Estimates, from a fitted model

For each compound: ML-estimated formation energy [eV atom⁻¹]; ML-estimated highest optical phonon frequency [cm⁻¹]
P2$_1$/c YF$_4$ = -3.76, 559
Sr$_9$FeP$_{25}$ = -0.78, 482
Ga3SbSe6 = -0.60, 295
HfH = -0.45, 1420
AgH$_2$IO = -0.65, 2236
Nb$_{32}$CuP$_8$Cl$_{16}$ = -0.93, 449
Si$_2$N$_2$O$_7$ = -1.37, 1525
IrRu$_3$I$_{12}$ = -0.22, 235
Cmcm KH$_2$BrSe = -0.82, 2148
La$_3$Al$_2$ = -0.42, 238
Ni$_2$ScIn = -0.48, 257
R-3 SrMgC2O6 = -2.43, 1457
Hf3ZrFe18CuGe19 = -0.28, 338
MgP$_2$ = -0.53, 480
Ce$_2$ON$_3$ = -2.05, 785
BrNO$_2$ = -0.03, 1765
Pnma CaH2I2O = -1.47, 2025
Cr$_4$Pb = 0.19, 278
LiFeS$_2$ = -0.92, 412
SmSeBr = -2.16, 201
Ga6Ru23 = -0.07, 241
Ca5.4W0.6O5.4 = -3.03, 415
Sn$_3$Pt = -0.39, 172
Pr$_3$SbO$_7$ = -3.17, 732